1. amorphous HfO2/crystalline Nb3Au interface: ML-DFT (r2SCAN) (remark: a learned potential made the glass; this method failed a lab check) effective work function (EWF) 3.85 eV
2. amorphous ZrO2/crystalline MoRe interface, with 7 interfacial O atoms per nm²: ML-DFT (r2SCAN) (remark: a learned potential made the glass; this method failed a lab check) effective work function (EWF) 4.68 eV
3. amorphous Al2O3/Bi3Cu interface, with 7 interfacial O atoms per nm²: ML-DFT (r2SCAN) (remark: a learned potential made the glass; this method failed a lab check) effective work function (EWF) 5.21 eV
4. amorphous ZrO2/GaSr interface: ML-DFT (r2SCAN) (remark: a learned potential made the glass; this method failed a lab check) effective work function (EWF) 3.53 eV
5. amorphous Al2O3/LuSn interface: ML-DFT (r2SCAN) (remark: a learned potential made the glass; this method failed a lab check) effective work function (EWF) 3.48 eV
6. amorphous ZrO2/crystalline W3Ir interface: ML-DFT (r2SCAN) (remark: a learned potential made the glass; this method failed a lab check) effective work function (EWF) 4.17 eV
7. amorphous ZrO2/crystalline NbTaN2 interface: ML-DFT (r2SCAN) (remark: a learned potential made the glass; this method failed a lab check) effective work function (EWF) 3.89 eV
8. amorphous ZrO2/Zr3Pt interface: ML-DFT (r2SCAN) (remark: a learned potential made the glass; this method failed a lab check) effective work function (EWF) 3.68 eV